{"formula": "Ag4S3", "sg": "#166", "case": "(10-14) surface", "xc": "an ML model of the study of adsorption in HSE06+D4 (starting from r2SCAN's structures)", "ΔE_ads of H (HSE06-D4) [eV]": -0.35}
{"formula": "SnGaV2", "sg": "#129", "case": "(110) surface", "xc": "ML-RPBE", "S adsorption energy (RPBE) [eV]": -2.01}
{"formula": "InZn5Au2", "sg": "I4/mmm", "case": "(114) surface", "xc": "an ML model of the study of adsorption in HSE06 (starting from r2SCAN's structures)", "HSE06 adsorption energy of H [eV]": 0.24}
{"formula": "Sc8Cu2Te6MoN", "sg": "P3m1", "case": "(01-12) surface", "xc": "ML-RPBE", "C adsorption energy (RPBE) [eV]": 1.92}